Machine-learning estimates, not calculations

At the ML-estimated r2SCAN level, vacancy-mediated In diffusion in SiC (space group F-43m) (3C, on C's site, paired with a vacancy of C, charge -1) shows a diffusion barrier of 5.71 eV.
According to ML-estimated HSE06, the interstitial C atom in charge state -2 in GaSb (space group F-43m) (zinc-blende) has an activation energy for migration of 0.91 eV.
According to ML-predicted r2SCAN, the interstitial Hf atom [+2] in rutile SnO2 has a rate-limiting migration barrier of 1.75 eV.
According to estimated r2SCAN, Mn(i)(+1) in GeO2 (α-quartz) has a diffusion barrier of 0.3 eV.
At the surrogate HSE06 level, Au_i in the -1 charge state in CdTe (space group F-43m) (zinc-blende) shows an activation energy for migration of 0.79 eV.
At the ML-estimated r2SCAN level, the interstitial Si atom in the +1 charge state in GaP (zinc-blende) shows a migration barrier of 1.01 eV.
According to ML-predicted HSE06, Fe atom at an interstitial site in the +3 charge state in SnO (space group P4/nmm) (tetragonal) has an activation energy for migration of 0.71 eV.
At the estimated r2SCAN level, diffusing Zr interstitials with charge +4 in LaAlO3 (rhombohedral) shows a hopping barrier for long-range diffusion of 2.95 eV.
At the ML-r2SCAN level, Ba_int with charge +2 in ZrSiO4 (zircon-type) shows a long-range migration barrier of 0.52 eV.
At the ML-HSE06 level, Fe_i(0) in HfO2 (monoclinic) shows a hopping barrier for long-range diffusion of 2.34 eV.
According to estimated r2SCAN, As_i with charge +1 in Y3Al5O12 (space group Ia-3d) (garnet) has a kinetic barrier to long-range diffusion of 0.78 eV.
At the estimated r2SCAN level, C-site Pd with an adjacent C vacancy, q = 0 in diamond shows a diffusion barrier of 8.19 eV.
According to ML-r2SCAN, Ge on interstitial sites in the 0 charge state in zinc-blende ZnSe has an energy barrier for diffusion (excluding formation) of 0.66 eV.
At the ML-r2SCAN level, Ge_Zn + V_Zn complex, q = -2 in ZnO (space group P63mc) (wurtzite) shows a long-range migration barrier of 1.38 eV.
At the ML-predicted r2SCAN level, Ti migration by the interstitial mechanism in InP (space group F-43m) (zinc-blende, charge +1) shows a migration barrier of 1.28 eV.
At the surrogate r2SCAN level, Nb_i(0) in Si (space group Fd-3m) (diamond-cubic) shows a diffusion barrier of 2.1 eV.